Estimated by a model fitted to DFT

{"compound": "monoclinic HfO2", "system": "Mo-H pair (Mo_Hf–H_i)", "method": "ML-estimated HSE06 hybrid DFT", "remark": "shallow levels aren't counted", "(2+/1+) defect level below the bottom of the conduction band [eV]": 2.7}